Approximate values from a learned model for possibly hypothetical materials (not calculations)

## Al2O3 covered by crystalline Sn3W
ML-DFT-r2SCAN results
remark: a learned potential made the glass; this method failed a lab check
Φm,eff: 4.3 eV

## HfSiO4 covered by Sc3Ru
ML-DFT-r2SCAN results
remark: a learned potential made the glass; this method failed a lab check
Φm,eff: 3.7 eV

## SiO2 covered by crystalline Lu3V
ML-DFT-r2SCAN results
remark: a learned potential made the glass; this method failed a lab check
Φm,eff: 3.2 eV

## Al2O3 covered by Au3Ba, with 7 interfacial O atoms per nm²
ML-DFT-r2SCAN results
remark: a learned potential made the glass; this method failed a lab check
Φm,eff: 4.6 eV

## crystalline Ti3HfN4 on amorphous Al2O3
ML-DFT-r2SCAN results
remark: a learned potential made the glass; this method failed a lab check
Φm,eff: 3.3 eV

## ZrO2 covered by NiTa, with 2 interfacial O atoms per nm²
ML-DFT-r2SCAN results
remark: a learned potential made the glass; this method failed a lab check
Φm,eff: 4.0 eV

## HfO2 covered by Bi3Hf
ML-DFT-r2SCAN results
remark: a learned potential made the glass; this method failed a lab check
Φm,eff: 3.8 eV

## NbSr on amorphous Al2O3
ML-DFT-r2SCAN results
remark: a learned potential made the glass; this method failed a lab check
Φm,eff: 3.3 eV